All results below come from a machine-learned surrogate that estimates what the named method would give; none is a calculation or measurement. Some random noise has been added.

With surrogate HSE06 hybrid DFT, the pairing energy (isolated defects minus complex) for neutral pair from neutral constituents for a monovacancy neighboring calcium at a substitutional site in silicon-I is 2.8 eV.
With exchange and correlation described by surrogate HSE06 hybrid DFT, the total vacancy-dopant binding energy for a dopant-vacancy complex of composition As2Ga2V in diamond-cubic Ge (Fd-3m) (remark: all defects neutral) is 4.1 eV.
In this work, the E_bind for neutral defects (isolated defects minus complex) for the Fe–In complex (Fe_Si–In_Ge) in zinc-blende SiGe (an ordered alloy) at the surrogate HSE06 hybrid DFT level is about 0.3 eV.
The interstitial-to-cluster binding energy for the complex formed when zinc at an interstitial site joins the N4V cluster in germanium (remark: all defects neutral), according to surrogate HSE06 hybrid DFT, is 2.41 eV.
For a single fluorine interstitial added to the vacancy-centred Zn2V cluster in silicon-I, the interstitial detachment energy (cost of moving the added interstitial far from the cluster, all species neutral) expected from surrogate HSE06 hybrid DFT is about 2.6 eV.
Next is the vacancy-Ag pair (Va_Si–Ag_Ge) in zinc-blende Si0.5Ge0.5 (long-range-ordered alloy), where surrogate HSE06 hybrid DFT puts the complex binding energy for neutral defects (positive if bound) at about 1.7 eV.
[surrogate HSE06 hybrid DFT] The Eb (isolated defects minus complex) for neutral defects for Nb on Si's site next to interstitial Mn in diamond cubic Si (Fd-3m) is about 1.26 eV.
Applied to the complex formed when the gold interstitial joins the vacancy-dopant cluster Mg3V in diamond cubic Si (remark: all defects neutral), surrogate HSE06 hybrid DFT gives the stepwise interstitial binding energy as 3.6 eV.
